CMnO5 in P1; ML-hybrid DFT (HSE06); real part of the refractive index 1.7
tetragonal CaIn<sub>5</sub>Sn in P4/mmm; ML-DFT (r2SCAN); resistivity scaling figure of merit ρλ for the best axis 12 ×10⁻¹⁶ Ω m²
Ni2WCo in F-43m; ML-DFT (r2SCAN); ΔE<sub>f</sub> with SOC 0.1 eV/atom
rhombohedral Fe<sub>3</sub>Ge<sub>2</sub>Nb<sub>2</sub> in R3m; ML-DFT (r2SCAN); highest longitudinal piezoelectric coefficient g 7 mV m/N
triclinic AlBr<sub>6</sub>NiTl in P-1; ML-r²SCAN shifted to the HSE06 gap + SOC; photon energy hν at the 1 per micron onset of direct absorption 3.3 eV
LuTh2BeFe2B12 in Pbam; ML-DFT (r2SCAN); root-mean-square Fermi velocity 3.1 ×10⁵ m/s
hexagonal Nb<sub>2</sub>Ni<sub>3</sub>Ti in P6<sub>3</sub>/mmc; ML-DFT (r2SCAN); P(E<sub>F</sub>) 11 %
orthorhombic Li<sub>8</sub>PuSb<sub>3</sub>Te<sub>16</sub>U<sub>4</sub> in Cmmm; ML-r²SCAN+rVV10; atomisation energy per atom 3.7 eV/atom
hexagonal GeHfNb<sub>2</sub> in P6<sub>3</sub>/mmc; ML-DFT (r2SCAN); interband contribution to ε<sub>2</sub> at 0.5 eV 60
tetragonal Cd<sub>8</sub>Ge<sub>4</sub>Y<sub>3</sub> in I4/mmm; ML-DFT (r2SCAN); interband contribution to ε<sub>2</sub> at 5 eV 5.8
tetragonal Ga<sub>4</sub>TlY<sub>2</sub>Zn<sub>3</sub> in P-4m2; ML-DFT (r2SCAN); hyperbolic bandwidth 0.00 eV
Ge/Al<sub>0.1875</sub>Ga<sub>0.8125</sub>As<sub>0.75</sub>Sb<sub>0.25</sub> heterojunction, coherently strained to (001)-oriented Ge; ML-HSE06 + SOC; predicted energy gap of Ge 0.7 eV
trigonal CoF<sub>8</sub>LiMnRa in P312; ML-r²SCAN+U shifted to the HSE06 gap; predicted offset of the absorption onset above the band gap 0.09 eV
K3La2YS6 in C2/m; ML-r²SCAN + SOC; k-linear spin-splitting coefficient of the valence band 0.000 eV Å
hexagonal Al<sub>3</sub>Co<sub>4</sub>MnSnTi in P6/mmm; ML-DFT (r2SCAN); interband contribution to ε<sub>2</sub> at 5 eV 10
tetragonal As<sub>2</sub>CoO<sub>2</sub>Ra<sub>2</sub>Zn<sub>2</sub> in I4/mmm; ML-DFT (r2SCAN); vibrational free energy at 600 K -169 meV per atom